Estimates, from a fitted model

# ML-estimated stiffness coefficient C12 [GPa]; ML-estimated room-temperature thermal conductivity [W/(m K)]; ML-estimated shear modulus [GPa]; ML-estimated bulk modulus B [GPa]; ML-estimated Debye temperature [K]
AuV | 110 23.3 69 177 283
Al8Mg4Tm | 36 29.7 40.6 67 436
Mo3Bi6.44S0.56 | 48 1.07 28.0 75 164
Bi4Na3PS10 | 18 0.62 14.3 27.9 197
DyCoSn5 | 45 17.8 35.4 77 246
Zr0.83Mo0.17 | 77 11.7 38.6 100 248
Al3As2Ga3P4 | 54 17.5 48.8 83 421
Cr0.8Al0.2 | 74 15.0 101 152 581